Task: estimate the ML-DFT-HSE06 result for monoclinic Li$_2$F$_3$ (C2/c).
Answer: estimated band gap 4.04 eV

Task: estimate the ML-DFT-HSE06 result for Na7SrSi8O7N9 (P1).
Answer: estimated band gap 4.78 eV

Task: estimate the ML-DFT-HSE06 result for monoclinic PdAuZn (Cm).
Answer: estimated band gap 0.00 eV

Task: estimate the ML-DFT-HSE06 result for monoclinic CaPr$_2$GeO$_6$ (C2/c) (remark: 4f levels left out).
Answer: estimated band gap 5.45 eV

Q: What does ML-DFT-HSE06 give for tetragonal ScGe$_2$O$_4$ (I4$_1$/a)?
A: The estimated band gap is 0.95 eV.

Q: What does ML-DFT-HSE06 give for orthorhombic Gd$_3$BeO (Pnma)?
A: The estimated band gap is 0.00 eV.

Task: estimate the ML-DFT-HSE06 result for Pr3Sb5O12 (I-43m) (remark: 4f levels left out).
Answer: estimated band gap 4.26 eV

Q: What does ML-DD-RSH-CAM with spin-orbit coupling give for monoclinic Rb$_2$ZrSeSO (Cc)?
A: The estimated band gap is 4.53 eV.